| Crystal | Space group | Case | Functional | VBM depth below vacuum [eV] |
|---|---|---|---|---|
| La2Ti3O9 | C2/c | (010) surface | ML-r2SCAN | 6.36 |
| NaAs | P2$_{1}$/c | (100) slab | ML-r2SCAN+rVV10 | 3.19 |
| C14H12InN5O8 | Aea2 | (010) surface | ML-r2SCAN+rVV10 | 6.35 |
| LaMg$_{3}$N$_{3}$ | P2/c | (010) slab | ML-r2SCAN | 3.19 |
| P$_{2}$WO$_{8}$ | Pmmn | (201) slab | ML-r2SCAN+rVV10 | 8.71 |
| K$_{2}$Ag$_{2}$GeS$_{4}$ | Fddd | (001) slab | ML-r2SCAN | 4.38 |
| B$_{4}$COCl$_{6}$ | R3m | (10$\bar{1}$7) slab | ML-r2SCAN | 6.91 |
| LiCu$_{3}$Y$_{3}$Sn$_{5}$O$_{18}$ | P2$_{1}$/m | (10$\bar{1}$) slab | ML-r2SCAN | 5.57 |
| BiRb₂LiSe₃ | C2/m | (111̄) slab | ML-r2SCAN | 4.35 |
| MgMnSiO$_{5}$ | P$\bar{1}$ | (102) slab | ML-r2SCAN | 6.85 |
| Li$_{4}$OI$_{2}$ | I4/mmm | (001) slab | ML-r2SCAN+D4 | 6.23 |
| HfGe$_{6}$Te$_{8}$ | R$\bar{3}$ | (10$\bar{1}$1) slab | ML-r2SCAN+rVV10 | 4.93 |
| BaCa$_{7}$Zr$_{12}$O$_{32}$ | Cm | (51$\bar{2}$) slab | ML-r2SCAN | 5.82 |
| Ba$_{12}$In$_{24}$Sb$_{7}$As$_{3}$P$_{14}$ | P$\bar{1}$ | (1$\bar{2}$0) slab | ML-r2SCAN+rVV10 | 3.91 |
| Sr$_{3}$MoS$_{6}$ | P2$_{1}$/c | (11$\bar{3}$) slab | ML-r2SCAN | 5.20 |
| RbLa$_{2}$Nb$_{2}$Al$_{3}$O$_{12}$ | P2$_{1}$ | (100) slab | ML-r2SCAN | 2.63 |
| Sr6Ta2O11 | P63/m | (10-10) surface | ML-r2SCAN+D4 | 4.03 |
| PuW$_{6}$S$_{14}$Cl$_{12}$ | R$\bar{3}$m | (11$\bar{2}$0) slab | ML-r2SCAN+D4 | 6.33 |
| YScPb$_{2}$O$_{7}$ | I4mm | (110) slab | ML-r2SCAN+rVV10 | 6.67 |
| C13H9N5O2 | P-1 | (021) surface | ML-r2SCAN+rVV10 | 5.76 |
| Ce$_{2}$OCl$_{3}$ | C2/m | (20$\bar{1}$) slab | ML-r2SCAN+U | 4.01 |
| GaBF$_{4}$ | P2$_{1}$3 | (100) slab | ML-r2SCAN | 7.78 |
| CH2N6O2 | P-1 | (10-1) surface | ML-r2SCAN | 7.12 |
| Sr$_{2}$Si | Pnma | (001) slab | ML-r2SCAN+rVV10 | 2.45 |
| Sr2GeTe2Se2 | P21/m | (10-2) surface | ML-r2SCAN+rVV10 | 4.46 |
| NaGaGeSe$_{4}$ | I$\bar{4}$ | (100) slab | ML-r2SCAN+rVV10 | 6.09 |
| CuAgS | Cmcm | (010) surface | ML-r2SCAN | 5.12 |
| Sn$_{4}$ZnO$_{5}$ | I4/m | (310) slab | ML-r2SCAN+rVV10 | 4.63 |
| Sc$_{2}$SeO$_{6}$ | I4/m | (213) slab | ML-r2SCAN+rVV10 | 7.34 |
| Se$_{10}$F$_{17}$ | P$\bar{1}$ | (110) slab | ML-r2SCAN+rVV10 | 6.82 |
| Mg6GeTe8 | F-43m | (110) surface | ML-r2SCAN+rVV10 | 5.44 |
| Al3Se2Te3 | C2/m | (20-1) surface | ML-r2SCAN+rVV10 | 5.11 |